Source of all values: a machine-learned model estimating the named method's output, not calculations or measurements. Some random noise has been added.

The predicted best-site segregation energy for one gallium atom in place of a host Si atom at the interface of BaSi$_6$ on Si(001) (remark: an idealized interface), using ML-predicted r2SCAN, is about -0.88 eV.
In this work, the segregation energy (negative when the best interface site is more stable than a site inside the semiconductor) for carbon substituting for Si in the interfacial region of Na (bcc)/Si(001) (remark: an idealized interface) at the ML-predicted r2SCAN level is about 0.1 eV.
The ML-predicted r2SCAN prediction for the segregation energy (negative when the best interface site is more stable than a site inside the semiconductor) of one selenium atom in place of a host Si atom in the interfacial region of ZrSi$_2$/SiGe(001) (remark: an idealized interface) is about -1.94 eV.
The ML-predicted r2SCAN number for the dopant segregation energy of carbon on the Si sublattice at the junction of Nb$_3$Ge and Si(111) (remark: an idealized interface) is -0.7 eV.
The predicted segregation energy (minimum dopant energy over interface sites minus its energy within the semiconductor) for the IrGe/SiGe(110) heterointerface hosting indium substituting for Si (remark: an idealized interface), using ML-predicted r2SCAN, is -0.6 eV.
